Surrogate-model predictions for real and hypothetical materials (not calculations)

- SrCa2Mg2 in P4/mbm: ML-r2SCAN ρλ along the worst axis 18.2 ×10⁻¹⁶ Ω m²
- La3VAl in Pnma: ML-r2SCAN ρλ along the worst axis 46.9 ×10⁻¹⁶ Ω m²